A fitted model's guesses for known or invented materials (not first-principles results)

formula; method; remark; electron barrier [eV]
Fm-3m NdSe(100) on Pnma PbCl2(001), fit 4; ML-r2SCAN+rVV10 with HSE06 band edges; "this method failed a lab check; 4f levels left out"; 0.2
MgAu (100) [Pm3̄m] on top of SrN₂O₆ (100) [Pa3̄]; ML-r2SCAN+rVV10 with HSE06 band edges; this method failed a lab check; 0.8
HfRu (111) [Pm3̄m] on top of magnesium metagermanate (110) [C2/c]; ML-r2SCAN+rVV10 with HSE06 band edges; this method failed a lab check; 0.3
tantalum arsenide (103) [I4₁md] on top of Cu₂CdSnTe₄ (001) [I4̄2m]; ML-r2SCAN+rVV10 with HSE06 band edges; this method failed a lab check; 0.2
nickel monoaluminide (110) [Pm3̄m] on top of strontium zirconate (110) [Pm3̄m], lattice match 2; ML-r2SCAN+rVV10 with HSE06 band edges; this method failed a lab check; 1.0
yttrium disilicide (101̄1) [P6/mmm] on top of Ge₂Bi₂Te₅ (0001) [P3̄m1]; ML-r2SCAN+rVV10 with HSE06 band edges; this method failed a lab check; -0.4
P63/mmc La(0001) on R-3m CdCl2(0001), fit 2; ML-r2SCAN+rVV10 with HSE06 band edges; this method failed a lab check; 0.4
Fm-3m Yb(110) on R-3 NiTiO3(0001); ML-r2SCAN+rVV10 with HSE06 band edges; this method failed a lab check; 0.8
Pm-3m Pd3Sn(100) on R3m GeTe(11-20); ML-r2SCAN+rVV10 with HSE06 band edges; this method failed a lab check; 0.6
nickel(II) sulfide (101̄1) [R3m] on top of iron diphosphide (101) [Pnnm]; ML-r2SCAN+rVV10 with HSE06 band edges; this method failed a lab check; 0.8
P63/mmc PtSn(10-10) on Imma Zn2SnO4(001) [spinel (100)]; ML-r2SCAN+rVV10 with HSE06 band edges; this method failed a lab check; 0.2
nickel ditelluride (0001) [P3̄m1] on top of gallium oxide (0001) [R3̄c]; ML-r2SCAN+rVV10 with HSE06 band edges; this method failed a lab check; 2.1